Estimates, from a fitted model

ML-estimated energy gap [eV]
MgZrO3 is 5.97
Hf0.2Zr0.8N1.33 is 1.56
RbP2B3S10 is 3.45
Ag0.35Bi0.55Br1.2I0.8 is 2.08
BaMgSn1.4Si0.6Sb4 is 0.37
LuTa0.8Nb0.2O4 is 4.66
Bi2GdO4Cl0.9Br0.1 is 2.38
libethenite-type Co2PHO5 is 4.02
Mn0.08Cd0.92Te is 1.71
Bi0.19Y0.81VO4 is 3.10
In6SbAs5 is 0.23
RbBaAsSe4 is 2.00
LaB3O5.5S0.5 is 5.24
BaCuSe2 is 1.07
Cs4Na3Bi9S17 is 1.15
EuSn6N9 is 1.62
Sc0.99Sm0.01PO4 is 7.06
La3AgTiS7 is 1.83
Te2Co3O9F9 is 2.27
Be2C6S9Br12O14 is 3.66
Cd3As1.89N0.11 is 0.22
Cs2KEuBr6 is 2.56
LiNbSe2O7 is 3.80
Cs2AgICl2 is 3.74
KBaGaS3 is 3.66
Sm3.4Y0.6Se3O4 is 1.77
Li2Ni0.2Zn0.8Te2O8 is 3.59
Cu0.635Ga0.6014In0.0186Ge0.375S2 is 2.35
Tl2PdBr6 is 1.42
K2O4SiSr is 5.61
FeMo(SeO3)3 is 2.26
BaY2Ag4Ge2S10 is 2.15